Calculated results with some random noise added

compound; symmetry; system; method; result
HfO2; #29; C_{O}–Mg_{Hf} center; approximate HSE06; Eb for (C_{O}–Mg_{Hf})^{4-} from C_{O}^{2-} + Mg_{Hf}^{2-} (positive = bound) -1.43 eV
4H-SiC; -; Si_{C}–Si_{C} center; approximate HSE06; Eb for (Si_{C}–Si_{C})^{+} from Si_{C}^{0} + Si_{C}^{+} (positive = bound) 1.08 eV
rutile SnO2; P42/mnm; Zn on Sn's site next to interstitial H; approximate HSE06; Eb for (Zn_{Sn}–H_{i})^{0} from Zn_{Sn}^{-} + H_{i}^{+} (positive = bound) 1.11 eV
alpha-Al2O3; R-3c; F on O's site next to N on O's site; approximate HSE06; Eb for (F_{O}–N_{O})^{0} from F_{O}^{+} + N_{O}^{-} (positive = bound) 1.1 eV